Estimates, from a fitted model

Importantly, the ML-estimated direct band gap of CaZr4Cu3O12 is 2.48 eV. Importantly, the ML-estimated direct band gap of tetragonal SrGe0.8Hf0.2O3 (space group P4mm, No. 99) is 6.58 eV.